## monolayer WSi2N4 on Pt(111)
ML-r²SCAN+rVV10 with HSE06 band edges results
remark: this method failed a lab check
electron injection barrier: 1.98 eV

## 1L-BiOI/ZrTe₂ interface
ML-r²SCAN+rVV10 with HSE06 band edges results
remark: this method failed a lab check
electron injection barrier: 0.18 eV

## monolayer PtSe2 on Pd(111)
ML-r²SCAN+rVV10 with HSE06 band edges results
remark: this method failed a lab check
electron injection barrier: 1.15 eV

## 1L-phosphorene/Cd (0001) interface
ML-r²SCAN+rVV10 with HSE06 band edges results
remark: this method failed a lab check
electron injection barrier: 0.28 eV